Estimates for ideal, clean interfaces

{"formula": "film of Al(111) on Hf3AlN(010)", "xc": "ML-r²SCAN+rVV10", "work of separation [J m-2]": 3.39}
{"formula": "film of Al(100) on Pb2ZrTiO6(110) [perovskite (100)]", "xc": "ML-r²SCAN+rVV10", "remark": "this method failed a lab check: work of separation", "work of separation [J m-2]": 1.47}
{"formula": "film of SrTiO3(110) on Si(110)", "xc": "ML-r²SCAN+rVV10", "work of separation [J m-2]": 1.81}
{"formula": "film of monoclinic MoO2(10-1) on Ta3N5(001)", "xc": "ML-r²SCAN+rVV10", "remark": "this method failed a lab check: work of separation", "work of separation [J m-2]": 1.34}